Read every value below as a machine-learned estimate of what the stated method would give, not as a calculation or measurement. Some random noise has been added.

ML-r2SCAN | Ni at an interstitial site at the buried interface of Ca5Ge3 (relaxed from COD 1525750)-covered Si(001) (remark: an idealized interface) | best-site segregation energy | -1.17 eV
For reference, the ML-HSE06 binding energy of the added interstitial for an extra Ta atom between lattice sites added to the vacancy-centred SbV cluster in germanium (remark: all defects neutral) is 2.9 eV.
The pair stabilization energy (energy saved by combining two neutral defects into a neutral complex) that ML-HSE06 assigns to a complex of a single Cu interstitial and H occupying one Si site at nearest-neighbour separation in SiGe, ordered as zinc blende (the real alloy is random) is about 2.6 eV.
Using ML-r2SCAN, we find that the work of separation for the Zn(0001)-on-orthorhombic perovskite-type LaScO3(100) interface carrying S at a coverage of 0.14 ML (remark: not checked against measurements) is 0.6 J/m2.
In ML-r2SCAN, the bulk-to-interface segregation energy associated with an interface between Zr5Ge3 (Mn5Si3 type) and Si(111) containing Pd at an interstitial site (remark: an idealized interface) is -1.7 eV.
Based on ML-HSE06, the complex binding energy (sum of the two neutral formation energies minus that of the neutral pair) for the O_Ge substitutional defect immediately neighbouring Be at a site normally held by Ge in germanium is estimated at 1.3 eV.
Modelling one Ag atom in place of a host Ge atom and one Zr atom in place of a host Ge atom on neighbouring sites in germanium with ML-HSE06, one finds that the complex binding energy (sum of the two neutral formation energies minus that of the neutral pair) is 1.47 eV.
Going by ML-r2SCAN, the segregation energy per atom (most stable interface position minus a position inside the semiconductor) for interstitial Cu at the plane of contact between TiN and Si(111) (remark: an idealized interface) should be -1.4 eV.
This section concerns one Al atom in an interstitial position at the interface of SiGe(001) with an overlayer of YGe (CrB type) (remark: an idealized interface), whose interfacial segregation energy (energy at the preferred interface site, taking the semiconductor interior as zero) in ML-r2SCAN is -2.5 eV.
Using ML-HSE06, we find that the pairing energy (isolated neutral defects minus neutral pair, positive if bound) for Zr at a site normally held by Ge adjacent to Ga at a site normally held by Ge in germanium is -0.2 eV.
[ML-r2SCAN] The dopant segregation energy (positive if the dopant prefers the semiconductor interior to every interface site) for an extra Zn atom between lattice sites at the boundary between SiGe(110) and a film of Pt3Si (remark: an idealized interface) is -3.3 eV.
Modelling a single Sb atom replacing Ge adjacent to N at a site normally held by Ge in germanium (remark: all defects neutral) with ML-HSE06, one finds that the pair binding energy is 1.5 eV.
ML-r2SCAN relaxed separation work for the W(110)/rock salt-type TaN(110) stack with an amount of Ti equivalent to 0.33 ML between the layers (remark: not checked against measurements): about 3.9 J/m².
The ML-HSE06 prediction for the neutral complex binding energy of the Zn_i defect in the first coordination shell of one Ru atom in place of a host Si atom in SiGe is about 2.0 eV.
The ML-r2SCAN functional places the work of separation (relaxed, with the impurity staying on whichever surface gives the lower energy) for Rh(111) in contact with SiO2(111) (α-cristobalite structure) across an interface containing 0.29 ML of H (remark: not checked against measurements) at 0.5 J/m².
